Estimated by a model fitted to DFT

Formula  System  Functional  Result
anatase (TiO2)  Mn on Ti's site next to interstitial Mn  ML-estimated HSE06  pair binding energy at total charge +2 0.66 eV
diamond-cubic Ge  C at a Ge site paired with a Cl_i interstitial  ML-HSE06  E_B (neutral) 0.55 eV
GaN  -4 state of vacancy-assisted Fe on Ga sites (with V_Ga), wurtzite  estimated r2SCAN  migration barrier 2.03 eV
rhombohedral LiTaO3  +1 state of In in interstitial configuration  estimated r2SCAN  kinetic barrier to long-range diffusion 1.2 eV